Learned estimates of DFT results (not first-principles results):

As on Ge's site in Ge4Se3S (P-1) (in the growth that favours it most) was studied in ML-r²SCAN+rVV10 with HSE06 band edges (remark: further charges may be stable), where its formation energy at the VBM for charge state 0 equals 1.43 eV.
Within ML-r²SCAN with HSE06 band edges, Cu on Y's site in Y2O2S (P-3m1) (in the growth that favours it most) (remark: further charges may be stable) is found to have a formation energy at the VBM for charge state 0 of 2.87 eV.
Within ML-r²SCAN+rVV10 with HSE06 band edges, substitutional Bi on the Ge site (Bi_Ge) in Ba2GeTe2S2 (#11) (in the growth environment that most promotes this defect) (remark: further charges may be stable) is found to have a formation energy at the VBM for charge state 0 of 1.32 eV.
Within ML-r²SCAN with HSE06 band edges, substitutional I on the Se site (I_Se) in ordered Ge0.5Si0.5Se2 (#82) (in the growth environment that most promotes this defect) (remark: further charges may be stable) is found to have a formation energy at the VBM for charge state 0 of 1.93 eV.
Within ML-r²SCAN with HSE06 band edges, substitutional Se on the S site (Se_S) in Ge3Ir2S3 (#148) (in the growth environment that most promotes this defect) (remark: further charges may be stable) is found to have a formation energy at the VBM for charge state 0 of 0.05 eV.
Substitutional Sb on the S site (Sb_S) in Bi2OS2 (#129) (in the growth environment that most promotes this defect) was studied in ML-r²SCAN+rVV10 with HSE06 band edges (remark: further charges may be stable), where its formation energy at the VBM for charge state 0 equals 1.67 eV.
Within ML-r²SCAN with HSE06 band edges, interstitial Lu in Lu3AlO6 (R-3) (in the growth that favours it most) (remark: further charges may be stable) is found to have a formation energy at the VBM for charge state 0 of 6.97 eV.
Within ML-r²SCAN with HSE06 band edges, interstitial H (H_i) in Ca4GeP4 (#137) (in the growth environment that most promotes this defect) (remark: further charges may be stable) is found to have a formation energy at the VBM for charge state 0 of 1.06 eV.